Estimated by a model fitted to DFT

| Formula | Symmetry | System | Method | Remark | Result |
|---|---|---|---|---|---|
| beta-Si3N4 | - | P_Si-Fe_i complex | ML-predicted HSE06 | - | binding energy Eb (positive means attraction) for P_Si (q = 0) + Fe_i (q = 0) -> (P_Si-Fe_i) (q = 0) 1.93 eV |
| wurtzite GaN | #186 | V_N-Li_i complex | estimated HSE06 | - | binding energy Eb (positive means attraction) for V_N (q = 0) + Li_i (q = +1) -> (V_N-Li_i) (q = +1) 0.51 eV |
| orthorhombic HfO2 | #29 | As_Hf-V_Hf complex | ML-predicted HSE06 | - | binding energy Eb (positive means attraction) for neutral defects 2.9 eV |
| rutile SnO2 | P42/mnm | Ag on Sn's site next to interstitial N | ML-HSE06 | - | binding energy Eb (positive means attraction) for Ag_Sn (q = -1) + N_i (q = +1) -> (Ag_Sn-N_i) (q = 0) 2.93 eV |
| w-AlN | - | Y_Al-Mn_i complex | surrogate HSE06 | - | binding energy Eb (positive means attraction) for Y_Al (q = 0) + Mn_i (q = +4) -> (Y_Al-Mn_i) (q = +4) 0.2 eV |
| c-Si | - | Ag_Si-P_Si complex | ML-predicted HSE06 | - | binding energy Eb (positive means attraction) for neutral defects 1.51 eV |
| HfSiO4 | I41/amd | Zr on Hf's site next to a vacancy of Si | ML-predicted HSE06 | shallow levels aren't counted | charge-state transition level (-/0) referenced to the VBM 2.16 eV |
| alpha-Al2O3 | - | Sn_Al-V_O complex | ML-predicted HSE06 | - | binding energy Eb (positive means attraction) for Sn_Al (q = -1) + V_O (q = -1) -> (Sn_Al-V_O) (q = -2) 2.45 eV |
| 4H-SiC | P63mc | Cl on C's site next to Na on C's site | ML-HSE06 | shallow levels aren't counted | charge-state transition level (2+/3+) referenced to the VBM 0.43 eV |
| m-ZrO2 | - | B_Zr-C_Zr complex | estimated HSE06 | shallow levels aren't counted | charge-state transition level (2+/3+) referenced to the VBM 0.36 eV |
| zinc-blende GaAs | F-43m | interstitial K next to interstitial Li | estimated HSE06 | shallow levels aren't counted | charge-state transition level (0/2+) referenced to the VBM 1.26 eV |
| monoclinic InGaZnO4 | #10 | K_Ga-Mg_Ga complex, ordered alloy | ML-HSE06 | shallow levels aren't counted | charge-state transition level (3-/2-) referenced to the VBM 1.82 eV |
| cubic C | #227 | complex formed by the K interstitial and the vanadium interstitial | surrogate HSE06 | - | binding energy Eb (positive means attraction) for neutral defects 3.09 eV |
| periclase (MgO) | - | P_Mg-V_Mg complex | surrogate HSE06 | shallow levels aren't counted | charge-state transition level (-/+) referenced to the VBM 3.7 eV |
| β-Ga2O3 | - | Ga_O-V_O complex | ML-predicted HSE06 | - | binding energy Eb (positive means attraction) for Ga_O (q = +1) + V_O (q = 0) -> (Ga_O-V_O) (q = +1) 1.14 eV |